Surrogate-model predictions for possibly hypothetical materials.

According to ML-r²SCAN, Fe$_9$Sn (space group No. 87) has an elastic constant C$_{66}$ of 78.0 GPa.
According to ML-r2SCAN shifted to the HSE06 gap, Li$_2$SiSeS$_2$ (space group No. 44) has a limiting efficiency of a 0.5-micrometre-thick solar cell based on the direct absorption spectrum of 0.4 %.
At the ML-r2SCAN+U and HSE06 level, Mg$_4$Al$_2$TcRuO$_{12}$ (space group No. 7) shows a n of 2.22.
According to ML-r2SCAN+U, EuGd$_7$TiCr$_7$O$_{32}$ (space group No. 2) has a lattice vibrational free energy at 100 K of 65.8 meV atom⁻¹.
According to ML-r²SCAN, Sr$_2$Mg$_3$S$_5$ (space group No. 166) has an equivalent Debye temperature for the first phonon frequency moment of 372 K.
According to ML-r2SCAN+rVV10 with HSE06 band edges, As replacing Se in SiSeS (space group No. 12) (remark: further charges may be stable) has a (0/1−) CTL below the CBM of 1.19 eV.
At the ML-r2SCAN+rVV10 level, a-Si$_{27.5}$Sr$_{3.5}$Mg$_{2.1}$Ge$_{2.1}$O$_{64.8}$ (remark: a learned potential made the glass) shows a cation coordination number (mean) of 4.28.
According to ML-r²SCAN, Zr$_4$Sr$_2$Au (space group No. 12) has an elastic constant C$_{33}$ of 80 GPa.